Machine-learning estimates, not calculations

ML-r2SCAN+rVV10 run on TeO₂(100) deposited on KLaO₂(101̄4) finished: interface separation energy = 0.73 J m⁻²
ML-r2SCAN+rVV10 run on Cmcm TaB(010) on Fm-3m LaBi(100) finished: interface separation energy = 2.39 J m⁻²
ML-r2SCAN+rVV10 run on Bi₂Te₃(0001) deposited on YAlO₃(001) finished: interface separation energy = 0.32 J m⁻²
ML-r2SCAN+rVV10 run on FeP₂(010) deposited on SiC(110) (F4̄3m) finished: interface separation energy = 2.39 J m⁻²
ML-r2SCAN+rVV10 run on PtGe₂(010) deposited on Co₂MnGe(100) finished: interface separation energy = 3.44 J m⁻²
ML-r2SCAN+rVV10 run on Mo₃Si(110) deposited on rhombohedral BaTiO₃(112̄0) (remark: this method failed a lab check: work of separation) finished: interface separation energy = 1.9 J m⁻²
ML-r2SCAN+rVV10 run on SrF₂(111) deposited on KSmS₂(0001) finished: interface separation energy = 0.22 J m⁻²
ML-r2SCAN+rVV10 run on TaSb₂(201̄) deposited on Fe(110) finished: interface separation energy = 2.75 J m⁻²
ML-r2SCAN+rVV10 run on Ti₅Si₄(101) deposited on VP(101̄0) finished: interface separation energy = 3.12 J m⁻²
ML-r2SCAN+rVV10 run on SrTe(100) deposited on MgWO₄(010) finished: interface separation energy = 0.82 J m⁻²
ML-r2SCAN+rVV10 run on P-3m1 PtSe2(0001) on Pm-3m TiTc(110) finished: interface separation energy = 2.16 J m⁻²
ML-r2SCAN+rVV10 run on Co₂MnGa(110) deposited on PtSn₂(111) finished: interface separation energy = 2.07 J m⁻²